Surrogate-model predictions

Within ML-predicted HSE06, Fe occupying one C site paired with substitutional B on the C site at nearest-neighbour distance in 3C-SiC (space group F-43m) is found to have a Fermi-level-dependent binding energy at the valence band's top of 0.64 eV. Within surrogate HSE06, the first-neighbour pair formed by La on the In sublattice and Be occupying one In site in bixbyite In2O3 (space group Ia-3) is found to have a binding energy (positive if they attract) (Be_In(0) + La_In(0) → Be_In–La_In(0)) of 0.58 eV. Within ML-HSE06, a complex of a single Sc atom replacing Hf and P substituting for O at nearest-neighbour separation in hafnon, HfSiO4 is found to have a binding energy, neutral complex from neutral partners of 2.93 eV. Within surrogate HSE06, the nearest-neighbour pair of one Cl atom in place of a host O atom and the Cu_i defect in tetragonal SrTiO3 (space group I4/mcm) is found to have a binding energy (positive if they attract) (Cl_O(+1) + Cu_i(+2) → Cl_O–Cu_i(+3)) of -0.1 eV. Within surrogate HSE06, B on N's site next to interstitial Li in bulk hexagonal BN is found to have a binding energy evaluated at the valence band's top of -0.29 eV. The C_Ga-P_Ga pair in wurtzite GaN was studied in ML-predicted HSE06, where its binding energy (positive if they attract) (C_Ga(+1) + P_Ga(+2) → C_Ga–P_Ga(+3)) equals 0.07 eV. A P_Y substitution paired with a N_i interstitial in cubic Y2O3 (space group Ia-3) was studied in ML-HSE06, where its energy gain upon P_Y(0) + N_i(-1) → P_Y–N_i(-1) equals 2.35 eV. The Ag_Zn-Mo_Zn complex in wurtzite ZnO was studied in estimated HSE06, where its binding energy (positive if they attract) (Ag_Zn(-1) + Mo_Zn(+1) → Ag_Zn–Mo_Zn(0)) equals 0.63 eV.